Within ML-DFT-r2SCAN, ordered ZrAs0.5P0.5 (10-13) in P63/mmc is found to have a vacuum work function of 3.7 eV.
Within ML-r2SCAN+rVV10, amorphous B47H25Si17O11 at 2.290 g/cm³ (remark: a learned potential made the glass) is found to have a formation energy per atom (E_form) of -0.2 eV/atom.